ML estimates for known or invented materials (not first-principles results).

Crystal; Symmetry; Case; Theory; Result
Cu1 O1 Ti2(150) surface; Cmcm, #63; -; ML-RPBE; oxygen adsorption energy calculated with the RPBE functional -2.18 eV
Ag1 Au5(20-1) surface; Cm, #8; -; ML-r²SCAN; energy of adsorption of OOH (r²SCAN meta-GGA) 4.16 eV
Pt2 Zr1(11-21) surface; P6_222, #180; -; ML-r²SCAN; energy of adsorption of OH (r²SCAN meta-GGA) -1.65 eV
HfMgIn3Pd10; R-3; (10-11) surface; an ML model of the study of adsorption in HSE06+D4 (starting from r2SCAN's structures); ΔE_ads(OH) at the HSE06-D4 level -0.80 eV